Learned estimates of DFT results for known or invented materials

We ran ML-GGA-PBEsol on MgReN3 (C2/m) and found that its bulk modulus is 71 GPa. We ran ML-r²SCAN on Ba3Zr4Ta4O21 (Cmcm) and found that its predicted band gap is 3.49 eV.